Estimates, from a fitted model

Columns: ML-estimated thermal conductivity [W/m·K]; ML-estimated bulk modulus [GPa]; ML-estimated melting point [K]
KLu(TeO4)2 = 3.1, 90, 1500
SrCe2S4 = 1.3, 66, 2000
Br31Cs9Sb6Sr2 = 0.27, 13, 920
Bi3Rh = 6.2, 68, 840
Ba3Zr2Se7 = 0.69, 56, 1700
Ag2.9Cu0.1SnP7 = 1.4, 67, 990
FeNBr = 6.2, 26, 880
Mg2Ge0.6Sn0.4 = 3.8, 49, 1200
RbSiSbS4 = 0.9, 18, 890
CuGdOSe (P4/nmm) = 2.1, 90, 1800
ZrMg1.84Nb0.16Sn2 = 13, 68, 1400
NOSe2Y3 = 3.0, 90, 2000
As8BaGe5Zn3 = 2.1, 58, 1100
CdSnSb2 = 3.4, 48, 680
AgF4Fe = 1.8, 61, 880
PdNi6P4Br6 = 6.4, 40, 860